# Surrogate-model predictions for possibly hypothetical materials (not simulated directly)

Within ML-DFT (r2SCAN), Al8Zn3Ga4 (space group I4/m) is found to have a volume of 17 Å³/atom.
Within ML-DFT (r2SCAN), Al3Fe4CoNi9Ir3 (space group P-6m2) is found to have a volume of 12 Å³/atom.
Within ML-r2SCAN+rVV10, Rb2PtAs2Se6 (space group P-3) is found to have a volume of 28 Å³/atom.
Within ML-r2SCAN+rVV10, NaGeTe2 (space group I4/mcm) is found to have a volume of 29 Å³/atom.
Within ML-r2SCAN+U, Sr16FeV7O32 (space group C2/m) is found to have a volume of 13 Å³/atom.
Within ML-DFT (r2SCAN), TiBaY2N4 (space group P2_1/m) is found to have a volume of 16 Å³/atom.
Th21Mg8Al3Pt32 (space group P1) was studied in ML-DFT (r2SCAN), where its volume equals 22 Å³/atom.
ZnGa2O5 (space group C2/c) was studied in ML-r2SCAN+U, where its volume equals 11 Å³/atom.
Within ML-DFT (r2SCAN), Hf2FePdBi2 (space group I-42d) is found to have a volume of 21 Å³/atom.
K2Th2Fe3Pt12 (space group P3m1) was studied in ML-DFT (r2SCAN), where its volume equals 19 Å³/atom.
Within ML-r2SCAN+rVV10, C2H8Br6CuNZr (space group P21/c) is found to have a volume of 17 Å³/atom.
Within ML-HSEsol, Zn3Sc3N5 (space group P6_3/mmc) is found to have a volume of 11 Å³/atom.
Within ML-DFT (r2SCAN), Zr4Co3Ni (space group Pmm2) is found to have a volume of 16 Å³/atom.
Within ML-DFT (r2SCAN), Al6TlZn3O12 (space group P1) is found to have a volume of 12 Å³/atom.
Within ML-r2SCAN+rVV10, La3Rh8Ti3 (space group Pnnm) is found to have a volume of 18 Å³/atom.
Co4Ge2Mo9Se6N3 (space group P2/m) was studied in ML-DFT (r2SCAN), where its volume equals 16 Å³/atom.
Within ML-DFT (r2SCAN), Hf6Cu6Bi3Pd7Au2 (space group P1) is found to have a volume of 18 Å³/atom.
CTeO4 (space group Pbcn) was studied in ML-DFT (r2SCAN), where its volume equals 13 Å³/atom.
Within ML-r2SCAN+rVV10, RbSrBrCl2 (space group P4/mmm) is found to have a volume of 36 Å³/atom.
Na2Ca4CdAs8 (space group P-1) was studied in ML-DFT (r2SCAN), where its volume equals 25 Å³/atom.
K4Li3Pu4FeO18 (space group P-1) was studied in ML-r2SCAN+U, where its volume equals 14 Å³/atom.
Ba2Si4Zn3As (space group P-4m2) was studied in ML-DFT (r2SCAN), where its volume equals 21 Å³/atom.
Within ML-HSEsol, ZnTi3O7 (space group Cc) is found to have a volume of 11 Å³/atom.
Within ML-DFT (r2SCAN), Ba24MnZr5O36 (space group P-3) is found to have a volume of 18 Å³/atom.